# Machine-learning estimates for materials that may not exist (not first-principles results)

compound; symmetry; case; theory; remark; result
CaRhIrSi2; I-4m2, No. 119; -; ML-r²SCAN; -; estimated band gap 0.00 eV
amorphous SiO2/HfO2 with an oxide layer of 75% Cs and 25% Rb; -; -; ML-r²SCAN; "a learned potential made the glass; this method failed a lab check; the HfO2 is largely crystalline"; gate threshold voltage shift -2.193 V
Ba2CdO3; Immm, No. 71; -; ML-HSE06; -; estimated band gap 2.15 eV
crystalline AuTa on a HfSiO4 substrate, interfacial oxygen 2 nm⁻²; -; -; ML-r²SCAN; "a learned potential made the glass; this method failed a lab check"; effective metal work function 4.57 eV
In0.6875Ga0.3125P0.8125Sb0.1875/AlAs0.3125P0.1875Sb0.5, coherently strained to (110)-oriented GaSb; -; -; ML-HSE06 with spin–orbit coupling; this method failed a lab check; conduction band step from In0.6875Ga0.3125P0.8125Sb0.1875 to AlAs0.3125P0.1875Sb0.5 0.82 eV
YTeF; P21/m, No. 11; vacant fluorine site (Va_F); ML-HSE06; further charges may be stable; donor level (0/+) above Ev 1.75 eV
Rb3LaAc2O6 (001); C2/m, No. 12; -; ML-r²SCAN; -; E_surf 0.48 J m-2
Mo7Ru6B8 (10-10); P6/m, No. 175; -; ML-r²SCAN; -; vacuum work function 4.68 eV
In5As3S3 (001); Cm, No. 8; -; ML-r²SCAN; -; E_surf 0.54 J m-2
V9As5; R-3m; -; ML-GGA-PBEsol; -; estimated band gap 0.00 eV
crystalline TaZrC2 on amorphous Al2O3 with 4.5 O/nm² between them; -; -; ML-r²SCAN; a learned potential made the glass; unrelaxed work of adhesion 2.50 J m-2
Ca8Dy2O9; Cm, No. 8; -; ML-GGA-PBEsol; -; shear elastic modulus 76 GPa
Tl8P5S; I-4, No. 82; -; ML-r2SCAN+rVV10; -; shear elastic modulus 12.3 GPa
GaInO3/ML WSe2 stack; -; -; ML-r2SCAN with hybrid band edges; "a learned potential made the glass; this method failed a lab check"; conduction band discontinuity (barrier for electrons) -1.32 eV
Na8Cd3Te6S2; P4122, No. 91; Cd_Na + Na_Cd antisite pair, charge: 0; ML-r2SCAN+rVV10; -; close anti-site pair energy 0.57 eV
amorphous Ga60Ge26Zn8Hf6 oxide; -; -; ML-r²SCAN; a learned potential made the glass; static relative permittivity 11.1
FeAlF6; P-1; (111) surface; ML-r²SCAN; -; r²SCAN adsorption energy of COOH -0.54 eV
amorphous SiO2/HfO2 with a mixed-oxide dipole layer (50% La, 50% Lu); -; -; ML-r²SCAN; "a learned potential made the glass; this method failed a lab check; the HfO2 is largely crystalline"; gate threshold voltage shift -0.449 V
monolayer WSe2 on TiN(100); -; -; ML-r2SCAN+rVV10; -; rigid work of separation 0.64 J m-2
Mg2SnSe4 (213); I-4, No. 82; -; ML-r²SCAN; -; ionization energy 5.94 eV
CaRh2Cu2B; Cmm2; -; ML-r²SCAN; -; unscreened plasma frequency 3.63 eV
Ag2BeGeSe4; I-42m, No. 121; -; ML-DD-r2SCANH with spin-orbit coupling; -; estimated band gap 0.99 eV
TlKPbSnBr2Cl4 (110); P-1, No. 2; -; ML-r2SCAN+rVV10; -; E_surf 0.22 J m-2
Ba5Ge3; P63/mcm, No. 193; -; ML-r2SCAN, quasi-harmonic to first order; -; direction-averaged linear expansion coefficient αL(300 K) computed with the r2SCAN functional 17.9 ×10⁻⁶ K⁻¹